intermetallic Ti$_{2}$Co$_{3}$Sr in No. 123 was studied in ML-r2SCAN, where its lowest plasmon excitation energy equals 12.8 eV.
La2IrZrSn4 in Amm2 was studied in ML-r2SCAN, where its elastic stiffness constant C$_{66}$ equals 57.4 GPa.
Within ML-r2SCAN+rVV10, Ba2Bi2Te8Pd5 in P3m1 is found to have an imaginary part of the interband dielectric function at 2 eV of 17.5.
silver lead oxide (Ag$_{8}$PbO$_{6}$) in No. 148 was studied in ML-r2SCAN, where its optical birefringence equals 0.038.
Within ML-r2SCAN, Mg$_{2}$SiAl$_{9}$ in No. 123 is found to have a −Re(ε)/Im(ε) at a wavelength of 633 nm of 1.28.
palladium scandium oxide (Pd$_{2}$Sc$_{2}$O$_{7}$) in No. 12 was studied in ML-r2SCAN, where its elastic modulus equals 142 GPa.
intermetallic VPd$_{6}$Tl in No. 225 was studied in ML-r2SCAN, where its color coordinate L* equals 84.6.
Within ML-r2SCAN+rVV10, melt-quenched amorphous yttrium strontium oxynitride (Y$_{0.56}$Sr$_{0.44}$O$_{1.132}$N$_{0.098}$) (remark: a learned potential made the glass) is found to have a mean bond distance of 2.389 Å.
Pnma InSbS3(001) on R-3c Al2O3(0001) was studied in ML-r2SCAN+rVV10, where its interfacial dipole equals -0.49 eV.
Within ML-r2SCAN, NaTbN$_{4}$O$_{12}$ in No. 70 (remark: 4f levels left out) is found to have an estimated E$_{g}$^dir of 3.97 eV.
Within ML-r2SCAN, potassium thallium gallium iodide (KTl$_{2}$GaI$_{4}$) in No. 10 is found to have a non-SOC r2SCAN band gap of 2.21 eV.
Within ML-r2SCAN+rVV10, LaCuSnTeSe2 in Cmcm is found to have a mean atomic volume of 27.2 A^3/atom.